Crystal, Symmetry, Case, Functional, Remark, Result
Ca3Al10GeO20, Cm, "(201) surface, from the bulk band edges", ML-DFT (r2SCAN), -, E_vac − E_VBM 6.92 eV
"non-crystalline SnO2–SiO2 (68 mol% SnO2, 32 mol% SiO2)", -, -, ML-r2SCAN+rVV10, a learned potential made the glass, density (d) 5.09 g cm⁻³
non-crystalline In0.82B0.18O1.19N0.21, -, -, ML-r2SCAN+rVV10, a learned potential made the glass, ΔE_form -1.69 eV per atom
trigonal Al3Tl3Cr2PdF18, "P312, trigonal", evaluated at temperature T = 300 K, ML-r2SCAN+U, -, isotopically pure lattice thermal conductivity 0.85 W/(m·K)